ML-r²SCAN+rVV10 with HSE06 band edges gives trigonal CaMg2N2(10-11) on an orthorhombic Sb2Se3(101) substrate a valence band offset Ev(CaMg2N2) − Ev(Sb2Se3) of 0.70 eV.

ML-r²SCAN+rVV10 with HSE06 band edges gives trigonal CaCd2P2(0001) on a monoclinic Ga2O3(100) substrate a valence band offset Ev(CaCd2P2) − Ev(Ga2O3) of 3.48 eV.